Surrogate-model predictions for possibly hypothetical materials:

ML-r²SCAN+rVV10 run on monoclinic SrC6P2H18Cl4 (P2_1/c), (011) facet finished: surface energy γ = 0.19 J/m2
ML-r²SCAN+rVV10 run on Pt (001) coating on Ru-terminated RuSi (111) (remark: this method failed a lab check) finished: reversible work per unit area to separate the interface into two free surfaces = 4.34 J/m2
ML-r2SCAN run on InP3 on GaN (0001) finished: interface energy E_int = 1.46 J/m2
ML-r2SCAN run on Gd3Si5 on ZnO (000-1) finished: interface energy E_int = -3.69 J/m2
ML-r2SCAN run on monoclinic CaIn2O6Si (C2) finished: formation energy = -2.50 eV atom⁻¹
ML-r2SCAN run on monoclinic F6O4RaZr3 (Cc) finished: effective mass of electrons = 7.7 m_0
ML-r²SCAN+rVV10 with HSE06 band edges run on Ag2BaSnSe4 (010) [I222] contacted by Zr (10-10) [P6_3/mmc] (remark: this method failed a lab check) finished: n-SBH = 0.53 eV
ML-HSE06 + spin-orbit coupling run on AlAs0.8125Sb0.1875/In0.25Al0.75As on GaSb(110) (remark: this method failed a lab check) finished: barrier height for electrons going from the first layer to the second layer = -0.14 eV
ML-r2SCAN run on Ba2MgO3 (P-3m1), (10-12) surface finished: ionisation energy = 3.25 eV
ML-PBEsol run on orthorhombic SiSr2Zn3 (Imm2) finished: modulus of elasticity in shear = 27.1 GPa
ML-r2SCAN run on tetragonal potassium tetrafluoroiodate (KIF4) (I4/mcm) finished: hole effective mass = 25.4 m_0
ML-r²SCAN+rVV10 with HSE06 band edges run on P63mc CdSe(10-10) on P-4m2 HgCdTe2(001) [zincblende (100)] finished: barrier height for holes going from the film to the substrate = -0.69 eV
ML-LDA run on tetragonal Np3OSSe (P4_2/nmc) finished: incompressibility = 118 GPa
ML-r2SCAN run on rhombohedral GeHN (R-3m), (0001) facet finished: ionisation energy = 4.77 eV
ML-r²SCAN+rVV10 run on two-layer NbS3 (remark: this method failed a lab check) finished: energy per unit area required to separate the layers = 0.337 J/m2
ML-r2SCAN run on Ta (Im-3m), dilute Ir solute finished: enthalpy of solution from the pure element = -1.91 eV
ML-r2SCAN run on hexagonal AgB4Zr (P6/mmm), (10-12) facet finished: electron work function = 4.30 eV
ML-r²SCAN+rVV10 with HSE06 band edges run on Bi (0001) coating on LaAlO3 (10−14) finished: n-SBH = 1.85 eV
ML-r2SCAN run on orthorhombic Fe4GeSiSn2Sr2 (Pbam) finished: modulus of elasticity in shear = 37.2 GPa
ML-r2SCAN run on fcc zinc, gold dissolved at low concentration finished: enthalpy of solution from the pure element = -0.14 eV
ML-r2SCAN run on tetragonal Be2NiO3 (P-4m2) finished: electronic part of the relative permittivity at the r²SCAN level = 4.36
ML-r²SCAN+rVV10 run on hexagonal Ge3Zr5 (P6_3/mcm), (10-12) facet finished: surface energy γ = 1.99 J/m2
ML-r²SCAN and r²SCAN+rVV10 run on Eu2GeI2 (R-3m) finished: low-frequency dielectric constant = 16.3
ML-r²SCAN+U run on triclinic As6Mn3O24S2Ti (P1) finished: effective mass of electrons = 10.7 m_0